Neural-network predictions for real and hypothetical materials (not calculations):

With ML-r2SCAN, we obtain for La3MnSiS7 [P63] (remark: without LO-TO splitting) a highest zone-center phonon frequency of 522 cm⁻¹. Calculations on C14H10N4O4 [P-1] with ML-r2SCAN+rVV10 (remark: without LO-TO splitting) yield a highest zone-center phonon frequency of 3234 cm⁻¹.